Learned estimates of DFT results for possibly hypothetical materials (not first-principles results)

ML-r2SCAN gives a (10-14)-oriented surface of CuGe(SO4)3 (R3c) a surface formation energy of 0.52 J m-2. ML-r²SCAN with HSE06's shift predicts that amorphous Zn69Si20In11 oxide (remark: a learned potential made the glass; this method failed a lab check) has an estimated Tauc gap energy E_T of 2.82 eV. ML-r2SCAN predicts that a-Ta19.2Nb6.2W2.8O71.8 (remark: a learned potential made the glass) has a static dielectric constant of 19.3. ML-r²SCAN+rVV10 gives the cesium rubidium sodium bromide Cs4Rb3NaBr8 (R-3m) an electron effective mass of 0.38 m0. ML-r2SCAN predicts that Zr3Ti2GeRh15 (Cc) has an estimated band gap of 0.00 eV. ML-r²SCAN+rVV10 predicts that the lanthanum yttrium scandium selenide LaY2ScSe6 (R3) has a bulk modulus of 61 GPa. ML-r2SCAN gives La2HfTiZnS8 (C2/c) a total (electronic + ionic) dielectric constant of 39.2. ML-r2SCAN gives Y2Mn2AsO2S (P4mm) an enthalpy of formation of -2.27 eV/atom. ML-r²SCAN+rVV10 with HSE06 band edges predicts that tetragonal ZnSnP2(101) contacted by α-Pt2Si(101) (remark: this method failed a lab check) has an n-type barrier height of 1.10 eV. an ML model of a dielectric-dependent hybrid + SOC gives Y0.5La0.5ScO3/BaSn0.5Hf0.5O3 grown on Ba0.5Pb0.5Hf0.5Ti0.5O3(001) (remark: this method failed a lab check) a conduction band offset of BaHf0.5Sn0.5O3 with respect to La0.5Y0.5ScO3 of 0.10 eV. an ML model of a dielectric-dependent hybrid + SOC gives PbGe0.75Hf0.25O3/SrSn0.25Hf0.75O3 grown on SrTiO3(001) (remark: this method failed a lab check) a conduction band offset of SrHf0.75Sn0.25O3 with respect to PbHf0.25Ge0.75O3 of 2.49 eV. ML-r²SCAN+rVV10 predicts that B14H15Cl2HgN3 (P-1) has an electron effective mass of 2.8 m0. ML-r²SCAN with hybrid band edges gives a Si0.6Ga0.4O1.8/single-layer WSe2 stack (remark: a learned potential made the glass; this method failed a lab check) a ΔE_c (Si0.6Ga0.4O1.8 minus WSe2) of 0.69 eV. ML-r²SCAN with HSE06's shift predicts that a-Si20.4K18.7Ca5.3O55.6 (remark: a learned potential made the glass; this method failed a lab check) has an estimated Tauc gap energy E_T of 5.58 eV. ML-r²SCAN with HSE06 band edges gives a Nb4N5 contact to β-Ga2O3(001) (remark: this method failed a lab check) an n-type barrier height of 0.24 eV. ML-r²SCAN+U and HSE06 predicts that lanthanum vanadate (Cmcm) has a total (electronic + ionic) dielectric constant of 12.3.